sodium bismuth sulfide [P2/c] by ML-DFT (r2SCAN) -> highest zone-center longitudinal optical phonon frequency 279 cm-1
Ca2NbSbH12Pt3 [P-1] by ML-DFT (r2SCAN) -> highest zone-center longitudinal optical phonon frequency 2239 cm-1
MoOCl3 [P21/c] by ML-r2SCAN+U+rVV10 -> highest zone-center longitudinal optical phonon frequency 1078 cm-1
La4N2Po3 [C2/m] by ML-r2SCAN+rVV10 -> highest zone-center longitudinal optical phonon frequency 550 cm-1
BaSbF7 [P-1] by ML-DFT (r2SCAN) -> highest zone-center longitudinal optical phonon frequency 692 cm-1
TaO(VO4) [Cc] by ML-r2SCAN+U -> highest zone-center longitudinal optical phonon frequency 1044 cm-1
Ca2Gd2O5 [Fdd2] by ML-DFT (r2SCAN) -> highest zone-center longitudinal optical phonon frequency 602 cm-1
BaZnO2 [Pnma] by ML-r2SCAN+rVV10 -> highest zone-center longitudinal optical phonon frequency 628 cm-1
CaLaAl3O7 [P2_1] by ML-DFT (r2SCAN) -> highest zone-center longitudinal optical phonon frequency 949 cm-1
ordered Zr0.25Ti0.75O2 [Pca2_1] by ML-DFT (r2SCAN) -> highest zone-center longitudinal optical phonon frequency 841 cm-1
Mg2PdO4 [P4_122] by ML-DFT (r2SCAN) -> highest zone-center longitudinal optical phonon frequency 695 cm-1
Li2Sc7Ag3Sb3Au2 [Cmc2_1] by ML-DFT (r2SCAN) -> highest zone-center longitudinal optical phonon frequency 347 cm-1